Calculated results with some random noise added

| Crystal | Symmetry | System | Functional | Remark | Result |
|---|---|---|---|---|---|
| hexagonal La2O3 | P-3m1 | Si on La's site next to a vacancy of O | approximate HSE | the host may rearrange around Si_La–v_O(-3) | (-2/-3) charge transition level above the VBM 4.34 eV |
| low quartz (SiO₂) | - | Oᵢ-Sn_Si associate | approximate HSE | the host may rearrange around Sn_Si–O_i(-1) | (-1/-2) charge transition level above the VBM 4.52 eV |
| monoclinic HfO₂ | - | V_Hf center | approximate HSE | the host may rearrange around v_Hf(-1); v_Hf(-4) may not be converged | (-1/-4) charge transition level above the VBM 1.81 eV |
| wurtzite AlN | P6₃mc, hexagonal | V_N-Zn_Al associate | approximate HSE | - | (0/-1) charge transition level above the VBM 4.81 eV |